Properties predicted by machine learning for real and hypothetical materials:

Crystal	Space group	Case	Method	Ionization potential [eV]
triclinic C₇H₁₂NO₅P(101̄) surface	P1̄	from the bulk band edges	ML-HSE	6.7
Ca2MgRhO6	P21/c	(101) surface, from the bulk band edges	ML-r²SCAN	5.1
orthorhombic Ca₃Cr₃SnF₁₈(160) surface	Aem2	from the bulk band edges	ML-r²SCAN+U	7.2
tetragonal CuNiMnO₄(111) surface	P4₃22	from the bulk band edges	ML-HSE	6.5
AgGa5Se8	C2	(100) surface, from the bulk band edges	ML-r²SCAN	5.6
monoclinic Ca₆Mg₇Cl₂₆(010) surface	C2/m	from the bulk band edges	ML-r²SCAN	7.9
monoclinic NaGaSi₂O₆(110) surface	C2/c	from the bulk band edges	ML-r²SCAN+U	8.2
orthorhombic Gd₂Zr₂O₇ (gadolinium zirconate)	Amm2	(001) surface plane, from the bulk band edges	ML-r²SCAN	6.2